# A fitted model's guesses for possibly hypothetical materials

compound; symmetry; method; result
Y₇Cu₁₆CoSe₃₂; P1; ML-r²SCAN+U; largest atomic moment 2.29 μB
VFeMoRu; Pmmm; ML-DFT-r2SCAN; resistivity times mean free path along best axis 9.0 ×10⁻¹⁶ Ω m²
Ga2Te3; R3; ML-r²SCAN + spin-orbit coupling; conduction spin splitting 35.1 meV
CaSn₂Te₄F₂; C2/m; ML-DFT-r2SCAN; predicted least direct gap 0.65 eV